Machine-learning estimates, not calculations

* P6_3/mmc thulium (0001) deposited on P-42_1c tetrapalladium sulfide (001): surrogate r2SCAN+rVV10 work of separation (WoS) 4.59 J/m²
* P4/mmm TiAlN2 (110) [rock salt (100)] deposited on F-43m gallium antimonide (110): surrogate r2SCAN+rVV10 (remark: this method failed a lab check: work of separation) work of separation (WoS) 0.69 J/m²
* Fm-3m LiF(100) on Pnma SrSnO3(010): surrogate r2SCAN+rVV10 work of separation (WoS) 1.22 J/m²
* Pbam Ru5Si3 (100) deposited on Pmc2_1 AlGaN2 (010) [wurtzite (10-10)]: surrogate r2SCAN+rVV10 (remark: this method failed a lab check: work of separation) work of separation (WoS) 2.75 J/m²